C18H14N2O4 (space group P-1), neutral C vacancy, C-rich; ML-r2SCAN; E_f 0.3 eV